Q: What does ML-r2SCAN meta-GGA give for the (011) surface of GeLuCuSe3 [Cmcm]?
A: The surface energy is 0.30 J/m².

Q: What does ML-r2SCAN+rVV10 give for hexagonal C(0001) on LaAgTeS(001) (P4/nmm) (remark: this method failed a lab check)?
A: The work of separation per unit area is 0.36 J/m².

Task: estimate the ML-r2SCAN+U+rVV10 result for the tetragonal Mg₃₀NiFeO₃₂ (102) surface [P4/mmm, #123].
Answer: ionization energy 3.54 eV

Q: What does an ML model of the study of adsorption in HSE06+D4 (starting from r2SCAN+rVV10's structures) give for the triclinic KRbNaFe₃O₆ (101̄) surface [P1, #1]?
A: The ΔE_ads of O (HSE06-D4) is 1.95 eV.